Surrogate-model predictions

estimated r2SCAN+rVV10 run on ZrSi (010) (Cmcm) deposited on CaMoO4 (001) (I41/a) (remark: this method failed a lab check: work of separation) finished: interface separation energy = 1.1 J/m2